Surrogate-model predictions

1. K2PtCl4(001) on top of Rb2SnCl6(100): estimated r2SCAN+rVV10 work of separation W_sep 0.6 J m⁻²
2. Pm-3m LuPd(110) on Cmc21 MoP2(111): estimated r2SCAN+rVV10 work of separation W_sep 2.8 J m⁻²
3. Pm-3m YPd3(110) on Pm-3m Ti3AlN(110): estimated r2SCAN+rVV10 work of separation W_sep 5.1 J m⁻²
4. Pm-3n Nb3Te(110) on Fm-3m Pd(111): estimated r2SCAN+rVV10 work of separation W_sep 5.2 J m⁻²
5. I4/mcm Zr2Si(101) on P63mc BeO(10-10): estimated r2SCAN+rVV10 (remark: this method failed a lab check: work of separation) work of separation W_sep 1.1 J m⁻²
6. Cu2SnTe3(010) on top of Cu2ZnSiTe4(103): estimated r2SCAN+rVV10 (remark: this method failed a lab check: work of separation) work of separation W_sep 0.3 J m⁻²
7. CaTe(100) on top of rhombohedral MoS2(0001): estimated r2SCAN+rVV10 work of separation W_sep 0.3 J m⁻²
8. NiSi2(111) on top of ThS2(001): estimated r2SCAN+rVV10 (remark: this method failed a lab check: work of separation) work of separation W_sep 1 J m⁻²